Estimated by a model fitted to DFT

Formula  Method  Remark  Result
cubic NdTe(100)/rhombohedral YOF(0001) interface  surrogate r2SCAN+rVV10  this method failed a lab check: work of separation  separation work 0.5 J/m2
orthorhombic Co2Si(100)/tetragonal YB4(001) interface  surrogate r2SCAN+rVV10  -  separation work 4.1 J/m2
interface between Rh(111) and Y-terminated aluminium diboride-type YB2(0001)  surrogate r2SCAN+rVV10  this method has passed no lab check, and failed one on pairs that react  ideal work of separation (W_sep) 4.3 J/m2
tetragonal Pd4Se(100)/hexagonal MoN(10-11) interface  surrogate r2SCAN+rVV10  -  separation work 3.2 J/m2
monoclinic Nb6C5(021)/cubic Rh(111) interface  surrogate r2SCAN+rVV10  -  separation work 4 J/m2
tetragonal Gd2BiO2(101)/tetragonal NbP(001) interface  surrogate r2SCAN+rVV10  -  separation work 2.4 J/m2
AgMg(110) on O-ended PtCoO2(01−11) (delafossite structure)  surrogate r2SCAN+rVV10  this method has passed no lab check, and failed one on pairs that react  ideal work of separation (W_sep) 2.6 J/m2
trigonal CaMg2Sb2(10-11)/TiO2(101) (P4_2/mnm) interface  surrogate r2SCAN+rVV10  -  separation work 1 J/m2
P21/m Y2S3(10-1) on R3m KNO3(11-20)  surrogate r2SCAN+rVV10  -  separation work 0.6 J/m2
cubic TiTc(110)/orthorhombic Sb2S3(101) interface  surrogate r2SCAN+rVV10  this method failed a lab check: work of separation  separation work 2.8 J/m2
cubic TmTl(100)/rhombohedral Bi2Te3(0001) interface  surrogate r2SCAN+rVV10  this method failed a lab check: work of separation  separation work 2.1 J/m2
orthorhombic CrB4(101)/tetragonal In(001) interface  surrogate r2SCAN+rVV10  -  separation work 1.8 J/m2
cubic Ba3SnO(110)/cubic Nb3Au(110) interface  surrogate r2SCAN+rVV10  -  separation work 1.8 J/m2
tetragonal V3S(110)/trigonal CaCd2Sb2(0001) interface  surrogate r2SCAN+rVV10  this method failed a lab check: work of separation  separation work 1.3 J/m2
cubic Th(110)/cubic K3AuO(100) interface  surrogate r2SCAN+rVV10  this method failed a lab check: work of separation  separation work 1.5 J/m2
Pnma Nb2C(011) on Cmcm YGe3(010)  surrogate r2SCAN+rVV10  -  separation work 3 J/m2
interface between Cu(001) and Ca-terminated orthorhombic perovskite-type CaSnO3(010)  surrogate r2SCAN+rVV10  this method failed a lab check: a work of adhesion's change between two substrates  ideal work of separation (W_sep) 1.1 J/m2
rhombohedral GaF3(01-12)/orthorhombic ZnO2H2(001) interface  surrogate r2SCAN+rVV10  -  separation work 1.8 J/m2
cubic YNi2(111)/cubic ZrO2(110) interface  surrogate r2SCAN+rVV10  this method failed a lab check: work of separation  separation work 2.3 J/m2
tetragonal SnO2(101)/cubic CoAl2O4(111) interface  surrogate r2SCAN+rVV10  -  separation work 2.2 J/m2
hexagonal TaSi2(10-11)/tetragonal SnO2(100) interface  surrogate r2SCAN+rVV10  this method failed a lab check: work of separation  separation work 2.4 J/m2
orthorhombic YGe(001)/orthorhombic ZrSi(111) interface  surrogate r2SCAN+rVV10  -  separation work 1.9 J/m2
hexagonal YSi2(10-10)/TiO2(112) (I4_1/amd) interface  surrogate r2SCAN+rVV10  this method failed a lab check: work of separation  separation work 0.8 J/m2
Pnnm Zr2Se(110) on Pnma Pt3Ge2(100)  surrogate r2SCAN+rVV10  -  separation work 3.9 J/m2
Pnma Ni2Si(100) on Pnma Sr3SiO(010)  surrogate r2SCAN+rVV10  this method failed a lab check: work of separation  separation work 1.8 J/m2
hexagonal InN(0001)A/rhombohedral KPrO2(0001) interface  surrogate r2SCAN+rVV10  -  separation work 0.9 J/m2
cubic ZrIr3(110)/cubic Rh(110) interface  surrogate r2SCAN+rVV10  -  separation work 6.3 J/m2
cubic Ti3AlN(100)/tetragonal V3B2(100) interface  surrogate r2SCAN+rVV10  -  separation work 4.5 J/m2
HfO2(100) (Pca2_1)/rhombohedral BaTiF6(10-10) interface  surrogate r2SCAN+rVV10  -  separation work 1.3 J/m2
orthorhombic Pt3Ge2(101)/cubic Fe(110) interface  surrogate r2SCAN+rVV10  -  separation work 3.2 J/m2
orthorhombic Ag3PS4(010)/orthorhombic InGaN2(110) [wurtzite (10-10)] interface  surrogate r2SCAN+rVV10  -  separation work 0.7 J/m2
cubic Pt(100)/cubic LaH2(111) interface  surrogate r2SCAN+rVV10  -  separation work 4.1 J/m2